I4/mmm Ba4As2O(101) on Cmc21 Si2N2O(010) by ML-r²SCAN+rVV10 (remark: this method failed a lab check) => W_sep 2.06 J/m²